Crystal & Space group & Theory & Remark & Highest Γ-point phonon frequency [cm^-1] \\
\hline
monoclinic As$_{5}$Rb$_{2}$ & C2/m & ML-r2SCAN+rVV10 & without LO-TO splitting & 279 \\
tetragonal AgCs$_{2}$Se$_{4}$Th & I$\bar{4}$ & ML-r2SCAN+rVV10 & without LO-TO splitting & 208 \\
FeGaTeO6 & P-31c & ML-r2SCAN+U & without LO-TO splitting & 735 \\
CsRb2Sc(PO4)2 & P-3m1 & ML-r2SCAN meta-GGA & without LO-TO splitting & 1146 \\
PdAl3 & I4/mmm & ML-r2SCAN meta-GGA & without LO-TO splitting & 350 \\
rhombohedral Ag$_{3}$Bi$_{3}$S$_{8}$Sn & R$\bar{3}$m & ML-r2SCAN meta-GGA & without LO-TO splitting & 268 \\
monoclinic O$_{7}$RbV$_{3}$ & C2 & ML-r2SCAN+U & without LO-TO splitting & 954 \\
AgLaI4 & I4/mcm & ML-r2SCAN meta-GGA & without LO-TO splitting & 142 \\
orthorhombic O$_{4}$PbTi & Cmmm & ML-HSE06 hybrid DFT & without LO-TO splitting & 752 \\
tetragonal H$_{2}$Mo$_{10}$NNb$_{7}$Te$_{7}$ & P4/nmm & ML-r2SCAN meta-GGA & without LO-TO splitting & 874 \\
orthorhombic InSrY & Pnma & ML-r2SCAN meta-GGA & without LO-TO splitting & 155 \\
monoclinic strontium pyrovanadate (Sr$_{2}$V$_{2}$O$_{7}$) & C2/c & ML-r2SCAN meta-GGA & without LO-TO splitting & 952 \\
orthorhombic germanium dichloride (GeCl$_{2}$) & Pnma & ML-r2SCAN+rVV10 & without LO-TO splitting & 304 \\
tetragonal ISe$_{2}$Tl$_{5}$ & I4/mcm & ML-r2SCAN+rVV10 & without LO-TO splitting & 130 \\
Bi2Zr4O11 & C2/c & ML-r2SCANh & without LO-TO splitting & 807 \\
Ba2MgSb2 & Ibam & ML-HSEsol & without LO-TO splitting & 262 \\
marcasite chromium diantimonide & - & ML-r2SCAN meta-GGA & without LO-TO splitting & 252 \\
cubic GaNaSe$_{5}$Zn$_{3}$ & P2$_{1}$3 & ML-HSEsol & without LO-TO splitting & 279 \\
monoclinic potassium metaphosphate (KPO$_{3}$) & P2$_{1}$/c & ML-r2SCAN meta-GGA & without LO-TO splitting & 1275 \\
triclinic O$_{11}$Sr$_{2}$Ti$_{4}$ & P$\bar{1}$ & ML-r2SCAN+U & without LO-TO splitting & 963 \\
trigonal HgP$_{2}$ & P$\bar{3}$m1 & ML-r2SCAN meta-GGA & without LO-TO splitting & 520 \\
monoclinic C$_{3}$Cr$_{2}$Y$_{2}$ & C2/m & ML-r2SCAN meta-GGA & without LO-TO splitting & 733 \\
monoclinic Cr$_{2}$K$_{3}$LiO$_{8}$ & Cc & ML-r2SCAN meta-GGA & without LO-TO splitting & 981 \\
monoclinic Cr$_{2}$Na$_{3}$S$_{6}$Sc & C2/m & ML-r2SCAN meta-GGA & without LO-TO splitting & 344 \\
monoclinic Bi$_{2}$CdGeO$_{6}$ & P2$_{1}$/c & ML-r2SCAN meta-GGA & without LO-TO splitting & 638 \\
Sr2WO4S & Pbcm & ML-r2SCAN meta-GGA & without LO-TO splitting & 932 \\
monoclinic Ag$_{12}$Mg$_{8}$Nb$_{3}$O$_{24}$Sb & Cc & ML-r2SCAN meta-GGA & without LO-TO splitting & 739 \\
cubic Ba$_{4}$GeO$_{14}$Si$_{3}$Zn$_{2}$ & P$\bar{4}$3m & ML-r2SCAN meta-GGA & without LO-TO splitting & 972 \\
hexagonal Cr$_{6}$Ge$_{6}$Mg & P6/mmm & ML-r2SCAN meta-GGA & without LO-TO splitting & 350 \\
orthorhombic Ag$_{2}$PbS$_{3}$ & Cmc2$_{1}$ & ML-r2SCAN+rVV10 & without LO-TO splitting & 327 \\
cubic Bi$_{2}$MnS$_{2}$Se$_{2}$ & F$\bar{4}$3m & ML-r2SCAN meta-GGA & without LO-TO splitting & 267 \\
C5H6AgN3O3 & P1 & ML-r2SCAN+U & without LO-TO splitting & 3354 \\